# Properties predicted by machine learning for possibly hypothetical materials

At the ML model of a dielectric-dependent hybrid + SOC level, the β-Al1.5In0.5O3/β-In0.25Ga1.75O3 interface (substrate: β-AlIn0.25Ga0.75O3(010)) (remark: this method failed a lab check) shows a conduction band offset ΔEc (positive if lower in the first layer) of -1.06 eV.
According to ML-HSE06 + SOC, the In0.125Al0.875As0.375P0.625/GaAs0.8125P0.1875 interface (substrate: GaAs0.9375Sb0.0625(001)) (remark: this method failed a lab check) has a valence band offset ΔEv (positive if lower in the second layer) of -0.67 eV.
According to ML-HSE06 on a learned potential's paths, Cs diffusing interstitially in CsMgBi intermetallic (space group P4/nmm) (ion charge: 2, path: the easiest) has a migration barrier of 0.21 eV.
At the ML-r²SCAN+rVV10 level, R-3m PtCoO2(11-20) on R-3m AgScO2(01-12) (remark: this method failed a lab check) shows an ideal work of separation (W_sep) of 1.54 J/m^2.
According to ML-r²SCAN+rVV10, LaPb3(100) [Pm-3m] on MoSe2(0001) [P63/mmc] (remark: this method failed a lab check) has an ideal work of separation (W_sep) of 0.70 J/m^2.
At the ML-r2SCAN meta-GGA level, the Re impurity in Cu at T = 450 K shows a ΔG_seg at grain boundaries of -0.27 eV.
At the ML-DD-RSH-CAM with spin-orbit coupling level, Ca2SeO (space group R3) shows a predicted band gap of 4.52 eV.
According to ML-r2SCAN meta-GGA, La/Mg site exchange in La6Mg23Sb (lanthanum magnesium antimonide) (space group Fm-3m) (charge: 0) has an energy cost of swapping two nearby atoms of 1.72 eV.
At the ML-r2SCAN meta-GGA level, LiLaHfGaO6 (space group Pmm2) shows a formation energy per atom of -2.85 eV/atom.
According to ML-r²SCAN+U, CrGeWO6 (space group P-421m) has a shear elastic modulus of 129 GPa.
According to ML-r²SCAN+rVV10, LaCu3NiHg (space group P2/c) has a predicted band gap of 0.00 eV.
According to ML-r2SCAN meta-GGA, amorphous La55Al40Si5 oxide (remark: a learned potential made the glass) has a predicted bandgap with tail states of 4.09 eV.